Predictions of a model fitted to DFT for real and hypothetical materials:

[ML-r²SCAN+rVV10] glassy Si0.47Y0.26B0.18Al0.09O1.16N0.39 (remark: a learned potential made the glass): energy of formation = -2.7 eV/atom
[ML-DFT (r2SCAN)] amorphous Fe84Nb16 (remark: a learned potential made the glass): energy of formation = 0.1 eV/atom
[ML-r²SCAN+rVV10] glassy Ta2O5-GeO2-Ga2O3 (molar ratio 41.6:54:4.4) (remark: a learned potential made the glass): energy of formation = -2.5 eV/atom
[ML-r²SCAN+rVV10] glassy Si0.74Zr0.26O0.69N0.88 (remark: a learned potential made the glass): energy of formation = -2.0 eV/atom
[ML-r²SCAN+rVV10] glassy Al2O3-SiO2-P2O5 (molar ratio 48.5:48.5:3) (remark: a learned potential made the glass): energy of formation = -3.1 eV/atom
[ML-r²SCAN+rVV10] glassy Al2O3-SiO2-GeO2-Y2O3 (molar ratio 26.5:49:18.5:6) (remark: a learned potential made the glass): energy of formation = -2.9 eV/atom
[ML-r²SCAN+rVV10] amorphous Hf62Ba28Zr5Si5 oxide (remark: a learned potential made the glass): energy of formation = -3.6 eV/atom
[ML-r²SCAN+rVV10] amorphous Ge60Se25Te15 (remark: a learned potential made the glass): energy of formation = 0.0 eV/atom
[ML-r²SCAN+rVV10] glassy ZnO-GeO2-In2O3 (molar ratio 65.2:27.8:7) (remark: a learned potential made the glass): energy of formation = -1.7 eV/atom
[ML-r²SCAN+rVV10] glassy Lu2O3-Al2O3-HfO2 (molar ratio 41.9:29.1:29.1) (remark: a learned potential made the glass): energy of formation = -3.6 eV/atom
[ML-r²SCAN+rVV10] amorphous Al62Si28Ba10 oxynitride with 40% N (remark: a learned potential made the glass): energy of formation = -2.4 eV/atom
[ML-r²SCAN+rVV10] glassy ZrO2-SiO2-Ta2O5 (molar ratio 66.7:27.5:5.8) (remark: a learned potential made the glass): energy of formation = -3.4 eV/atom
[ML-r²SCAN+rVV10] glassy Bi2O3-Ta2O5-TiO2 (molar ratio 33.3:33.3:33.3) (remark: a learned potential made the glass): energy of formation = -2.5 eV/atom
[ML-r²SCAN+rVV10] melt-quenched amorphous Ta41Co31Si28 (mass density 2.632 g cm⁻³) (remark: a learned potential made the glass): energy of formation = -0.1 eV/atom
[ML-r²SCAN+rVV10] glassy ZrO2-Ga2O3 (molar ratio 81.7:18.3) (remark: a learned potential made the glass): energy of formation = -3.2 eV/atom
[ML-r²SCAN+rVV10] glassy SiO2-Nb2O5 (molar ratio 87.6:12.4) (remark: a learned potential made the glass): energy of formation = -2.9 eV/atom